rhombohedral Ga6In2PrCaTe19 (R3m) | ML-r²SCAN+rVV10 | D(EF) 0.245 per eV per atom
trigonal Rh2UC3 (P3) | ML-r²SCAN+rVV10 | D(EF) 0.389 per eV per atom
HfTa2Si6 (C222) | ML-r2SCAN | D(EF) 0.230 per eV per atom
monoclinic Sn3Ga6CrZn5Ca (C2/m) | ML-r2SCAN | D(EF) 0.319 per eV per atom
monoclinic Zn12AlMg3La3Ca3 (P21/c) | ML-r2SCAN | D(EF) 0.521 per eV per atom
orthorhombic SnAg23Cu5Zn2Al4 (Imm2) | ML-r2SCAN | D(EF) 0.277 per eV per atom
In7Ga6SiNi2Pt (P-3m1) | ML-r2SCAN | D(EF) 0.358 per eV per atom
tetragonal Si2SbN (P4/nmm) | ML-r2SCAN | D(EF) 0.156 per eV per atom
Sc3Ir2Pt7 (Cmmm) | ML-r2SCAN | D(EF) 0.67 per eV per atom
tetragonal Sn4Pt3PdMg2 (P-4m2) | ML-r2SCAN | D(EF) 0.384 per eV per atom
MgIr2O5 (P2/m) | ML-r²SCAN+rVV10 | D(EF) 0.387 per eV per atom
monoclinic V2HfYb2C5 (P2/m) | ML-r2SCAN | D(EF) 0.72 per eV per atom